ML estimates for materials that may not exist (not first-principles results):

a-AlLaMgHfOx (Al:La:Mg:Hf = 34:25:25:16) was studied in ML-r2SCAN+rVV10 (remark: a learned potential made the glass), where its formation energy equals -3.41 eV/atom. A lithium dopant on a cadmium site (Li_Cd) in Cd2Zn3SeS4 (space group I-4m2, tetragonal) was studied in ML-DD-RSH-CAM (remark: further charges may be stable), where its transition level above valence band (0/-1) equals 0.49 eV.